Machine-learning estimates, not calculations

- ZnSe(110) covered by hexagonal Co(10-10): surrogate r2SCAN+rVV10 (remark: this method failed a lab check: work of separation) ideal work of separation 1.47 J/m²
- ZrRh3(110) covered by RuO2(100): surrogate r2SCAN+rVV10 ideal work of separation 3.37 J/m²